Estimates, from a fitted model

# ML-estimated elastic stiffness c_44 [gigapascals]; ML-estimated characteristic Debye temperature [kelvin]; ML-estimated bulk modulus [GPa]
Sr4NAsO is 35.1 302 60
TiPdCl is 29.7 235 71
Y$_{21}$C$_{12}$Fe$_{8}$Sn$_{7}$ is 57 340 100
CdTa is 77 267 130
Tm$_{3}$CrO$_{6}$ is 79 448 170
AlCoPtF$_{9}$ is 42.4 346 40
FeNi$_{2}$B$_{2}$C is 97 563 230
Ta$_{0.05}$N$_{0.95}$ is 2.87 164 6.8
CaMg$_{5}$Ge$_{3}$ is 45.4 448 53
CoH$_{2}$ is 69 607 140
Sc$_{0.15}$Ta$_{0.85}$C$_{0.94}$ is 216 608 310
Ba$_{2}$FePb$_{4}$N$_{5}$ is 18.9 182 46
EuPSe$_{4}$ is 14.8 171 30
Pr2Ti2O7 is 75 500 170
P$_{0.98}$As$_{0.02}$ is 4.81 302 25
GeClF is 10.8 188 16